Estimates from a network trained on simulations for possibly hypothetical materials:

- TaN-terminated TaN(11−21) (ε-TaN structure)–Sc(0001) interface: ML-r2SCAN+rVV10 (remark: this method failed a lab check) W_sep 3.89 J/m^2
- Y2SiO5(−111) (X2 oxyorthosilicate structure)–AgMg(110) interface: ML-r2SCAN+rVV10 (remark: this method failed a lab check) W_sep 1.09 J/m^2
- MgF2(100) (rutile structure)–Pb(001) interface: ML-r2SCAN+rVV10 (remark: this method failed a lab check) W_sep 0.20 J/m^2
- Au(001) on Sc2O3(110) (bixbyite structure): ML-r2SCAN+rVV10 (remark: this method failed a lab check) W_sep 0.93 J/m^2
- NaF(001) (rock salt structure)–K(110) interface: ML-r2SCAN+rVV10 (remark: this method failed a lab check) W_sep 0.19 J/m^2
- La(111) on La-ended La2SiO5(010) (X1 oxyorthosilicate structure): ML-r2SCAN+rVV10 (remark: this method failed a lab check) W_sep 1.31 J/m^2
- MgSiN2(010) (β-NaFeO2 structure)–Pb(001) interface: ML-r2SCAN+rVV10 (remark: this method failed a lab check) W_sep 0.61 J/m^2
- Ta2O5(100) (B-type pentoxide structure)–Na(110) interface: ML-r2SCAN+rVV10 (remark: this method failed a lab check) W_sep 0.94 J/m^2
- ZrO2(001) (baddeleyite structure)–Cd(0001) interface: ML-r2SCAN+rVV10 (remark: this method failed a lab check) W_sep 0.56 J/m^2
- Pd(111) on HfN(110) (rock salt structure): ML-r2SCAN+rVV10 (remark: this method failed a lab check) W_sep 4.25 J/m^2
- B-terminated ZrB2(0001) (aluminium diboride structure)–Pt3Sn(111) interface: ML-r2SCAN+rVV10 (remark: this method failed a lab check) W_sep 3.70 J/m^2
- PbF2(111) (fluorite structure)–Na(110) interface: ML-r2SCAN+rVV10 (remark: this method failed a lab check) W_sep 0.60 J/m^2
- TiAl(101) on ScPO4(100) (zircon structure): ML-r2SCAN+rVV10 (remark: this method failed a lab check) W_sep 0.92 J/m^2
- ZrO2(001) (baddeleyite structure)–AgMg(110) interface: ML-r2SCAN+rVV10 (remark: this method failed a lab check) W_sep 1.30 J/m^2
- W2C(111) (ζ-Fe2N structure)–Ni(001) interface: ML-r2SCAN+rVV10 (remark: this method failed a lab check) W_sep 4.21 J/m^2
- Ni(111) on LiTaO3(10−10) (lithium niobate structure): ML-r2SCAN+rVV10 (remark: this method failed a lab check) W_sep 1.30 J/m^2
- TiN(001) on SiC(110) (zinc blende structure): ML-r2SCAN+rVV10 (remark: this method failed a lab check) W_sep 1.79 J/m^2
- N-terminated MoN(11−20) (δ-MoN structure)–Pt(001) interface: ML-r2SCAN+rVV10 (remark: this method failed a lab check) W_sep 2.26 J/m^2
- B-terminated Mo2B(001) (CuAl2 structure)–Pt(111) interface: ML-r2SCAN+rVV10 (remark: this method failed a lab check) W_sep 4.52 J/m^2
- Li3PO4(010) (lithiophosphate structure)–La(111) interface: ML-r2SCAN+rVV10 (remark: this method failed a lab check) W_sep 0.72 J/m^2
- B-terminated ZrB2(0001) (aluminium diboride structure)–Ag(111) interface: ML-r2SCAN+rVV10 (remark: this method failed a lab check) W_sep 2.94 J/m^2
- CuPd(110) on MoSi2(001) (molybdenum disilicide structure): ML-r2SCAN+rVV10 (remark: this method failed a lab check) W_sep 3.89 J/m^2
- Al-terminated LiAlO2(101) (γ-LiAlO2 structure)–Cr(110) interface: ML-r2SCAN+rVV10 (remark: this method failed a lab check) W_sep 2.07 J/m^2
- Na(110) on MgSiN2(100) (β-NaFeO2 structure): ML-r2SCAN+rVV10 (remark: this method failed a lab check) W_sep 1.06 J/m^2